These calculated values have been blurred a little, so none is exact.

When the complex formed by La-site Y and a vacancy on the O sublattice in hexagonal lanthanum oxide is treated with approximate DFT-HSE06, the complex binding energy ((Y_La-V_O)^2+ from Y_La^0 + V_O^2+, positive if bound) is 0.47 eV.
We consider the complex formed by a substitutional Pt dopant and interstitial Si in diamond cubic silicon (Fd-3m) (remark: Pt_Si–Si_i(0) has rearranged away from the named sites), for which the approximate DFT-HSE06 complex binding energy ((Pt_Si-Si_i)^0 from Pt_Si^0 + Si_i^0, positive if bound) is 3.97 eV.
In the approximate PBE0 description of the complex formed by Hf-site Al and Hf-site Sc in o-hafnium oxide (Pca21) (remark: the host may rearrange around Al_Hf–Sc_Hf(0)), the complex binding energy ((Al_Hf-Sc_Hf)^0 from Al_Hf^0 + Sc_Hf^0, positive if bound) is about 1.3 eV.
Density functional theory with approximate DFT-HSE06 puts the complex binding energy (EF at midgap, positive if bound) for the complex formed by F in an interstitial position and O in an interstitial position in 4H-silicon carbide (P63mc) at about 1.26 eV.
The approximate PBE0 functional places the complex binding energy ((Be_Ga-Be_Ga)^0 from Be_Ga^0 + Be_Ga^0, positive if bound) for Be on Ga's site next to Be on Ga's site in beta-Ga2O3 (C2/m) at 0.29 eV.
For vanadium (V, which isn't a vacancy) on Si's site next to interstitial C in 4H-SiC (P63mc), approximate DFT-HSE06 gives the complex binding energy (EF at midgap, positive if bound) as about 2.4 eV.
Note on Na on Mg's site next to a vacancy of O in MgO (Fm-3m): complex binding energy ((Na_Mg-V_O)^0 from Na_Mg^- + V_O^+, positive if bound) with approximate PBE0 is about 0.6 eV.
The approximate DFT-HSE06 value of the complex binding energy ((Al_Ge-P_Ge)^0 from Al_Ge^- + P_Ge^+, positive if bound) for the complex formed by Ge-site Al and Ge-site P in alpha-quartz germanium dioxide (P3121) is about 0.9 eV.
In the case of the complex formed by O-site F and Hf-site Si in baddeleyite-type hafnium oxide, the complex binding energy ((F_O-Si_Hf)^0 from F_O^+ + Si_Hf^-, positive if bound) from approximate DFT-r2SCAN is about 0.60 eV.
The entry for the complex formed by Si-site Al and Si on the N site in β-silicon nitride records the approximate DFT-HSE06 complex binding energy ((Al_Si-Si_N)^2- from Al_Si^- + Si_N^-, positive if bound) as about -1.14 eV.
Checked the approximate DFT-HSE06 complex binding energy ((V_O-H_i)^- from V_O^0 + H_i^-, positive if bound) for a vacancy of O next to interstitial H in cubic Sc2O3 (Ia-3) and got about -0.1 eV.
The approximate DFT-r2SCAN number for the complex binding energy ((Al_Ga-Li_Zn)^0 from Al_Ga^0 + Li_Zn^0, positive if bound) of the complex formed by Ga-site Al and Zn-site Li in IGZO (P2/m, chemically ordered alloy) is -0.32 eV.
According to approximate PBE0, the complex binding energy ((Cl_O-Cu_Zn)^+ from Cl_O^+ + Cu_Zn^0, positive if bound) for the complex formed by O-site Cl and Zn-site Cu in wurtzite zinc oxide equals about 0.6 eV.
According to approximate DFT-r2SCAN, the complex binding energy ((Al_Hf-Ta_Hf)^2- from Al_Hf^- + Ta_Hf^-, positive if bound) for the complex formed by Hf-site Al and Hf-site Ta in polar orthorhombic hafnium oxide (Pca21) equals 0.2 eV.
Method: approximate DFT-HSE06; property: complex binding energy (EF at the VBM, positive if bound); structure: Li on Ga's site next to interstitial F in wurtzite GaN (P63mc) (remark: Li_Ga–F_i(+1) can rearrange into a lower defect; Li_Ga–F_i can rearrange into a lower defect; F_i can rearrange into a lower defect); value: about 2.07 eV.
Note on the complex formed by a substitutional B dopant and F in an interstitial position in silicon-I: complex binding energy ((B_Si-F_i)^0 from B_Si^- + F_i^+, positive if bound) with approximate DFT-HSE06 is 1.08 eV.
What does approximate DFT-HSE06 give for the complex binding energy (EF at midgap, positive if bound) of O on As's site next to Te on As's site in zinc-blende GaAs (F-43m) (remark: the host may rearrange around O_As–Te_As(0))? about 0.15 eV.
